Machine-learning estimates, not calculations

4H-SiC (space group P63mc), Ga on Si's site next to interstitial N; surrogate HSE06; E_bind (positive means attraction) for Ga_Si′ + Nᵢ• → (Ga_Si–Nᵢ)× 0.85 eV
monoclinic HfO₂ (space group No. 14), defect pair of a titanium-on-hafnium substitution and a niobium-on-hafnium substitution (Ti_Hf–Nb_Hf); surrogate HSE06 (remark: shallow levels aren't counted); (-1/0) level relative to the valence band maximum 4 eV
alpha-Al₂O₃ (space group No. 167), defect pair of a nickel-on-aluminum substitution and an indium-on-aluminum substitution (Ni_Al–In_Al); ML-predicted HSE06 (remark: shallow levels aren't counted); (+1/+2) level relative to the valence band maximum 0.16 eV